Values estimated by a neural network for known or invented materials (not calculations).

| Crystal | Symmetry | Theory | Result |
|---|---|---|---|
| C15H16N2O4 | P-1 | ML-r2SCAN + spin-orbit coupling | energy separation of the spin-split conduction bands 0.0 meV |
| Zr₅AuIr₄ | P2₁/c, #14 | ML-r2SCAN | smallest intraband plasma frequency 2.55 eV |
| Nb₂Sn₆Ir₅Pt | Pm, #6 | ML-r2SCAN | daylight transmission at 10 nm thickness 22.7 % |
| Pd₅Ga₆ | Immm, #71 | ML-r2SCAN | ε2^inter(2 eV) 12.2 |
| AlNbMn₄ | F4̄3m, #216 | ML-r2SCAN | largest magnetic moment from the spin density integrated over an atomic sphere 2.52 μB |
| In₃₁HfCu₃₂ | Pm3̄m, #221 | ML-r2SCAN | magnitude of the spin polarisation P at the Fermi energy 3.0 % |
| IrAs₈ | I4/mmm, #139 | ML-r2SCAN | min(E_non-FM) − EFM -2 meV per magnetic atom |
| Fe2La5F21 | P-1 | ML-r2SCAN shifted to the HSE06 gap | limiting efficiency of a 0.5-micrometre-thick solar cell based on the direct absorption spectrum 0.0 % |
| Sr₂MnZrS₅ | Cmc2₁, #36 | ML-r2SCAN | sub-bandgap reflectance 0.185 |
| TlGaP2S6 | P21/c | ML-r2SCAN+rVV10 shifted to the HSE06 gap | α at 589 nm (direct transitions only) 0.0 per μm |
| orthorhombic MgSiN₂(100) on top of hexagonal CdS(112̄0) | - | ML-r2SCAN+rVV10 with HSE06 band edges | conduction-band offset (film minus the substrate) 2.96 eV |
| Y₂Ag₃GaS₆ | C2/m, #12 | ML-r2SCAN | frequency of the strongest IR mode 183 cm-1 |